compound	space group	method	predicted band gap [eV]
Ti₃WPt₂	Cmmm, no. 65	ML-DFT-r2SCAN	0.00
Sr₂PtRuO₆	I4/m, no. 87	ML-DFT-r2SCAN	0.00